monoclinic Ba3 Bi6 Mg1 Se13 [P21/m, monoclinic], V_Mg^{0}, in the magnesium-rich limit by ML-r²SCAN+rVV10 → formation energy 4.20 eV
orthorhombic Ca1 Cu1 La1 S3 [Pnma, orthorhombic], V_Ca^{0}, in the calcium-rich limit by ML-r2SCAN → formation energy 5.67 eV
SrCr2O4 [Pnma], neutral O vacancy, O-rich by ML-r2SCAN → formation energy 5.62 eV
rhombohedral Al6 Mg9 S6 Se2 Te4 [R-3m, rhombohedral], V_S^{0}, in the sulfur-rich limit by ML-r2SCAN → formation energy 4.60 eV
trigonal Cu2 Ni1 O3 [P-3m1, trigonal], V_O^{0}, in the oxygen-rich limit by ML-r2SCAN → formation energy 2.49 eV
orthorhombic Ge1 Li2 S4 Zn1 [Pmn21, orthorhombic], V_S^{0}, in the sulfur-rich limit by ML-HSE06 → formation energy 2.31 eV
Sr2Pt7ZnP3 [I-4m2], neutral Zn vacancy, Zn-rich by ML-r2SCAN → formation energy 2.21 eV
tetragonal Mg1 O5 Te2 [P42/nbc, tetragonal], V_Mg^{0}, in the magnesium-rich limit by ML-r2SCAN → formation energy 9.00 eV
Lu2Ru2O7 [Fd-3m], neutral Ru vacancy, Ru-rich by ML-r2SCAN → formation energy 4.41 eV
trigonal B2 Cu1 F2 O6 Zn3 [P-3, trigonal], V_B^{0}, in the boron-rich limit by ML-r2SCAN → formation energy 9.76 eV
trigonal Ba1 F2 O6 S2 [P-3m1, trigonal], V_S^{0}, in the sulfur-rich limit by ML-r2SCAN → formation energy 7.69 eV
tetragonal Pd1 Sn3 Sr1 [I4mm, tetragonal], V_Sr^{0}, in the strontium-rich limit by ML-r2SCAN → formation energy 2.86 eV
monoclinic Au3 Ba10 Br17 [P21/m, monoclinic], V_Br^{0}, in the bromine-rich limit by ML-r²SCAN+rVV10 → formation energy 3.61 eV
orthorhombic Cu1 Ir2 [Pnma, orthorhombic], V_Ir^{0}, in the iridium-rich limit by ML-r2SCAN → formation energy 1.35 eV
tetragonal Cd1 Cu2 Ge1 S4 [I-4, tetragonal], V_S^{0}, in the sulfur-rich limit by ML-r²SCAN+rVV10 → formation energy 2.16 eV
MgAg2In [Fm-3m], neutral In vacancy, In-rich by ML-r2SCAN → formation energy 0.82 eV
tetragonal Ir1 O5 Rb4 [I4, tetragonal], V_Rb^{0}, in the rubidium-rich limit by ML-r2SCAN → formation energy 2.80 eV
orthorhombic O11 Sr4 Ti4 [Amm2, orthorhombic], V_O^{0}, in the oxygen-rich limit by ML-r2SCAN → formation energy 5.68 eV
Mn5Si3-type Ti5Si3, V_Ti^{0}, in the titanium-rich limit by ML-r2SCAN → formation energy 2.92 eV
triclinic Al3 Ga1 S2 Se4 [P-1, triclinic], V_Se^{0}, in the selenium-rich limit by ML-r²SCAN+rVV10 → formation energy 2.56 eV
tetragonal Mg1 Sb2 [I4122, tetragonal], V_Sb^{0}, in the antimony-rich limit by ML-r2SCAN → formation energy 1.51 eV
monoclinic Cr1 N3 Sc1 [C2/c, monoclinic], V_N^{0}, in the nitrogen-rich limit by ML-r2SCAN → formation energy 1.19 eV
monoclinic Gd1 O8 P2 V1 [C2, monoclinic], v_O^{0}, in the oxygen-rich limit by ML-r²SCAN+U → formation energy 4.84 eV
tetragonal Ag1 Cu1 Hg1 S4 Si1 [I-4, tetragonal], V_S^{0}, in the sulfur-rich limit by ML-r2SCAN → formation energy 1.91 eV
stannite-type Cu2CdGeTe4, V_Te^{0}, in the tellurium-rich limit by ML-r²SCAN+rVV10 → formation energy 1.97 eV
Rb3VBr6 [P21/c], neutral Br vacancy, Br-rich by ML-r²SCAN+U → formation energy 2.29 eV
Ba3Sn2Se3S2 [Cmce], neutral Se vacancy, Se-rich by ML-r²SCAN+rVV10 → formation energy 2.88 eV
cubic Mg23 Sr6 [Fm-3m, cubic], V_Sr^{0}, in the strontium-rich limit by ML-r2SCAN → formation energy 1.75 eV
monoclinic Ag2 O11 V4 [C2/m, monoclinic], v_O^{0}, in the oxygen-rich limit by ML-r2SCAN → formation energy 1.83 eV
hexagonal Gd1 Ta3 [P63/mmc, hexagonal], V_Ta^{0}, in the tantalum-rich limit by ML-r2SCAN → formation energy 2.46 eV
cubic Cs1 S1 Sc1 Te1 [F-43m, cubic], V_Te^{0}, in the tellurium-rich limit by ML-r²SCAN+rVV10 → formation energy 3.35 eV
tetragonal Au1 Fe1 Zn6 [P4/mmm, tetragonal], V_Au^{0}, in the gold-rich limit by ML-r2SCAN → formation energy 0.93 eV